Machine-learning estimates (not first-principles results):

amorphous Ta2O5-HfO2-SiO2 (molar ratio 32.5:54.3:13.2) | ML-r2SCAN (remark: a learned potential made the glass) | static relative permittivity εr 16
amorphous Ta2O5-SnO2-ZnO-SiO2 (molar ratio 37.9:23.4:20.7:17.9) | ML-r2SCAN (remark: a learned potential made the glass) | static relative permittivity εr 15
amorphous Zn82W10In8 oxide | ML-r2SCAN (remark: a learned potential made the glass) | static relative permittivity εr 15
amorphous Mo48Ga31Hf21 oxynitride with 41% N | ML-r2SCAN (remark: a learned potential made the glass) | static relative permittivity εr 20
amorphous Se55Te31Si14 | ML-r2SCAN (remark: a learned potential made the glass) | static relative permittivity εr 13
amorphous Ge0.55Ta0.45O0.81N0.95 | ML-r2SCAN (remark: a learned potential made the glass) | static relative permittivity εr 17
amorphous Al2O3-SrO (molar ratio 50.4:49.6) | ML-r2SCAN (remark: a learned potential made the glass) | static relative permittivity εr 10
amorphous Si0.66Hf0.27Al0.07O0.98N0.66 | ML-r2SCAN (remark: a learned potential made the glass) | static relative permittivity εr 10